compound; space group; method; remark; result
CsRb3Po2Se8; C2/m; ML-r2SCAN+rVV10; -; E_f -0.76 eV per atom
AgMg(110)/zircon-structured YPO4(100) stack; -; ML-r2SCAN+rVV10; this method failed a lab check; work of interfacial separation per unit area 0.81 J m⁻²
LaAg(0001) surface; P63/mmc; ML-RPBE; -; RPBE-calculated hydrogen adsorption energy ΔE_H* -0.60 eV
amorphous Ge63S20Ga17 oxide; -; ML-r2SCAN; a learned potential made the glass; static dielectric constant 6.17